Estimates for ideal, clean interfaces

- cubic GaAs(110)/hexagonal Al₅C₃N(0001) stack: ML-predicted r2SCAN+rVV10 W_sep 0.4 J/m2
- Fm-3m ZrC(100) on P63/m Ca5P3O12F(11-20): ML-predicted r2SCAN+rVV10 (remark: this method failed a lab check: work of separation) W_sep 1 J/m2
- D03 LaMg₃(110)/cubic Nb₃Ge(110) stack: ML-predicted r2SCAN+rVV10 W_sep 2.8 J/m2
- monoclinic CuAl(001)/rhombohedral Pt₂Te₃(0001) stack: ML-predicted r2SCAN+rVV10 W_sep 1.1 J/m2